Predictions of a model fitted to DFT:

Crystal, Space group, Functional, Result
MnFe₄Sc₅, "P4/mmm, no. 123", ML-DFT-r2SCAN, largest sphere-integrated spin magnetic moment 3.55 μ_B
Hf₃GeBi₉Au, "Immm, no. 71", ML-DFT-r2SCAN, ε′(633 nm) -5.6
ordered Sr₀.₂₅Ca₀.₇₅Ag₂, "Fmm2, no. 42", ML-DFT-r2SCAN, reflectance (λ = 650 nm) 74.9 %
TiScSbO₆, "P-1, no. 2", ML-r2SCAN shifted to the HSE06 gap, direct absorption coefficient at 589 nm 0.0 per μm